Values estimated by a neural network for materials that may not exist (not first-principles results).

compound  symmetry  case  functional  remark  result
AgGe2AsSe6  C2/c  T = 300 K  ML-r2SCAN+rVV10  -  isotopically pure lattice thermal conductivity 0.54 W/(m K)
SiGe (Ge content 50%)/Si0.8125Ge0.0625Sn0.125 heterostructure (substrate: Ge(110))  -  -  ML-HSE06 + SOC  this method failed a lab check  electron barrier from the first layer into the second -0.15 eV
FeTiO3  P31  -  ML-r2SCAN+U  without LO-TO splitting  highest zone-center phonon frequency 701 cm-1
CaZr0.75Sn0.25O3/BaTi0.75Sn0.25O3 heterostructure (substrate: GdScO3(001))  -  -  an ML model of a dielectric-dependent hybrid + SOC  this method failed a lab check  hole barrier from the first layer into the second -0.52 eV
B16H4F10P4  P-1  -  ML-r2SCAN+rVV10  -  estimated band gap 2.87 eV
Sc2ZrN3  C2/m  (20-1) surface  ML-r²SCAN  -  work function 2.12 eV
Im-3m K(110) on R-3m GeSb2Te4(0001)  -  -  ML-r2SCAN+rVV10 with HSE06 band edges  this method failed a lab check  electron barrier -0.34 eV
fcc silver(110) on a cubic strontium titanate (100) substrate  -  -  ML-r2SCAN+rVV10 with HSE06 band edges  this method failed a lab check  electron barrier 0.21 eV
amorphous Nb59Mn32B9 oxide  -  -  ML-r2SCAN+rVV10  a learned potential made the glass  density 4.15 g/cm³
Sr2Zn3In3Ga2Si2  Cmmm  -  ML-LDA  -  shear modulus 31.8 GPa
Ge2IrZn  F-43m  -  ML-r²SCAN  -  estimated band gap 0.00 eV
YAuO2  P63/mmc  point defect Li_Y  an ML model of the study of a defect (r2SCAN, against HSE06's band edges)  further charges may be stable  defect's formation energy in mid-gap, under the growth that favours it 0.34 eV
Pd8Zn  I4/mmm  -  ML-r²SCAN  -  formation energy -0.15 eV/atom
Y3GeS6  Cmc21  -  ML-HSE06  -  estimated band gap 0.00 eV
amorphous Te61Y30Ta9 oxynitride with 12% N  -  -  ML-HSE06  a learned potential made the glass  estimated gap with tail states 3.42 eV
HfGaAl2  P4/mmm  (100) surface  ML-r²SCAN  -  surface energy 1.23 J/m2